Predictions of a model fitted to DFT for real and hypothetical materials (not simulated directly):

InAlP2 [I-42d], interstitial P
functional: ML-r2SCAN with HSE06 band edges
remark: further charges may be stable
(0/-1) thermodynamic transition level below the conduction band edge: 0.99 eV